Machine-learning estimates, not calculations

- P4/mbm YB4(001) on Fm-3m Xe(100): surrogate r2SCAN+rVV10 (remark: this method failed a lab check: work of separation) work of separation 0.3 J/m²